Estimates for ideal, clean interfaces

- Ca (001)/Y-ended YB2 (0001) (aluminium diboride structure): ML-r²SCAN+rVV10 (remark: this method has passed no lab check, and failed one on pairs that react) reversible work per unit area to separate the interface into two free surfaces 1.27 J/m2
- Pm-3m SrTl(111) on P6/mmm TaB2(0001): ML-r²SCAN+rVV10 work per unit area to separate the interface into two free surfaces 2.47 J/m2
- Im-3m Nb(110) on P-3m1 Ag2BaS2(0001): ML-r²SCAN+rVV10 (remark: this method failed a lab check: work of separation) work per unit area to separate the interface into two free surfaces 1.91 J/m2
- film of BiCuS2 (001) [Pnma] on MgBr2 (0001) [P-3m1]: ML-r²SCAN+rVV10 work per unit area to separate the interface into two free surfaces 0.18 J/m2
- film of TiTc (110) [Pm-3m] on PtCoO2 (01-12) [R-3m]: ML-r²SCAN+rVV10 work per unit area to separate the interface into two free surfaces 3.84 J/m2
- film of Dy (10-10) [P63/mmc] on Sr3P2O8 (0001) [R-3m]: ML-r²SCAN+rVV10 (remark: this method failed a lab check: work of separation) work per unit area to separate the interface into two free surfaces 0.94 J/m2
- P63/mcm Y5Si3(0001) on Pm-3m LuPd(111): ML-r²SCAN+rVV10 work per unit area to separate the interface into two free surfaces 2.82 J/m2
- Pm-3m ThTe(110) on P212121 Ag2GeO3(001): ML-r²SCAN+rVV10 (remark: this method failed a lab check: work of separation) work per unit area to separate the interface into two free surfaces 2.5 J/m2
- Fm-3m CaF2(111) on C2/m Gd3BiO3(20-1): ML-r²SCAN+rVV10 work per unit area to separate the interface into two free surfaces 1.19 J/m2
- film of W2C (101) [Pbcn] on RbSmO2 (0001) [R-3m]: ML-r²SCAN+rVV10 (remark: this method failed a lab check: work of separation) work per unit area to separate the interface into two free surfaces 0.67 J/m2
- film of CaCd2Sb2 (10-11) [P-3m1] on HfSe3 (001) [P21/m]: ML-r²SCAN+rVV10 work per unit area to separate the interface into two free surfaces 0.47 J/m2
- film of SiGe (110) [F-43m] on SrGd2O4 (001) [Pnma]: ML-r²SCAN+rVV10 work per unit area to separate the interface into two free surfaces 1.35 J/m2
- film of Nb3Ge (111) [Pm-3n] on CdF2 (111) [Fm-3m]: ML-r²SCAN+rVV10 (remark: this method failed a lab check: work of separation) work per unit area to separate the interface into two free surfaces 1.6 J/m2
- film of Pt2Si (101) [I4/mmm] on CdAs2 (100) [I4122]: ML-r²SCAN+rVV10 (remark: this method failed a lab check: work of separation) work per unit area to separate the interface into two free surfaces 1.41 J/m2
- film of VS4 (11-1) [C2/c] on TiO2 (101) [P42/mnm]: ML-r²SCAN+rVV10 work per unit area to separate the interface into two free surfaces 0.3 J/m2
- film of LaRh2 (111) [Fd-3m] on HfW2 (111) [Fd-3m]: ML-r²SCAN+rVV10 work per unit area to separate the interface into two free surfaces 5.06 J/m2
- Pd (001)/Si-ended RuSi (111) (caesium chloride structure): ML-r²SCAN+rVV10 (remark: this method has passed no lab check, and failed one on pairs that react) reversible work per unit area to separate the interface into two free surfaces 4.29 J/m2
- P63/mcm Hf5Ge3(10-11) on Fm-3m PaN(111): ML-r²SCAN+rVV10 work per unit area to separate the interface into two free surfaces 3.07 J/m2
- film of ZrSi (111) [Cmcm] on V2B3 (010) [Cmcm]: ML-r²SCAN+rVV10 work per unit area to separate the interface into two free surfaces 3.54 J/m2
- film of WP2 (010) [Cmc21] on As2Te3 (100) [C2/m]: ML-r²SCAN+rVV10 (remark: this method failed a lab check: work of separation) work per unit area to separate the interface into two free surfaces 0.45 J/m2
- film of Nb2Se3 (10-1) [P21/m] on TiGa3 (112) [I4/mmm]: ML-r²SCAN+rVV10 work per unit area to separate the interface into two free surfaces 0.9 J/m2
- film of Zr5Ge3 (0001) [P63/mcm] on Fe2B (101) [I4/mcm]: ML-r²SCAN+rVV10 work per unit area to separate the interface into two free surfaces 3.37 J/m2
- W (110)/BaWO4 (001) (scheelite structure): ML-r²SCAN+rVV10 (remark: this method failed a lab check: a work of adhesion's change between two substrates) reversible work per unit area to separate the interface into two free surfaces 1.2 J/m2
- film of Ti9Se2 (100) [Pbam] on LaMg2 (110) [Fd-3m]: ML-r²SCAN+rVV10 work per unit area to separate the interface into two free surfaces 2.33 J/m2
- film of NiAl (110) [Pm-3m] on V5Si3 (110) [I4/mcm]: ML-r²SCAN+rVV10 work per unit area to separate the interface into two free surfaces 3.78 J/m2
- La (001)/HfO2 (−111) (baddeleyite structure): ML-r²SCAN+rVV10 (remark: this method failed a lab check: a work of adhesion's change between two substrates) reversible work per unit area to separate the interface into two free surfaces 1.55 J/m2
- Ir (111)/MoN (10−11) (δ-MoN structure): ML-r²SCAN+rVV10 (remark: this method has passed no lab check, and failed one on pairs that react) reversible work per unit area to separate the interface into two free surfaces 4.12 J/m2
- film of W (110) [Im-3m] on MnPd (110) [P4/mmm]: ML-r²SCAN+rVV10 work per unit area to separate the interface into two free surfaces 4.19 J/m2
- film of NbAs (001) [I41md] on DyCl3 (010) [Cmcm]: ML-r²SCAN+rVV10 (remark: this method failed a lab check: work of separation) work per unit area to separate the interface into two free surfaces 1.1 J/m2
- film of Rh (100) [Fm-3m] on ZrC (100) [Fm-3m]: ML-r²SCAN+rVV10 work per unit area to separate the interface into two free surfaces 3.56 J/m2
- film of Hf3Si2 (110) [P4/mbm] on Gd2Ti2O7 (110) [Fd-3m]: ML-r²SCAN+rVV10 (remark: this method failed a lab check: work of separation) work per unit area to separate the interface into two free surfaces 2.92 J/m2
- film of MoO2 (100) [P42/mnm] on TiGe2 (111) [Fddd]: ML-r²SCAN+rVV10 work per unit area to separate the interface into two free surfaces 1.26 J/m2